A fitted model's guesses for real and hypothetical materials (not calculations):

With ML-DFT (r2SCAN), we obtain for Au2Ba3Rh7 in R-3m an imaginary part of the interband dielectric function at 1.5 eV of 33.6. Calculations on CaFe4YZn2 in C2/m with ML-DFT (r2SCAN) yield an imaginary part of the interband dielectric function at 1.5 eV of 21.5. Calculations on Y7Al4Ga3CuPd2 in Fm-3m with ML-DFT (r2SCAN) yield an imaginary part of the interband dielectric function at 1.5 eV of 28.2. With ML-r2SCAN+rVV10, we obtain for La6NOSi2 in Fm-3m an imaginary part of the interband dielectric function at 1.5 eV of 14.6.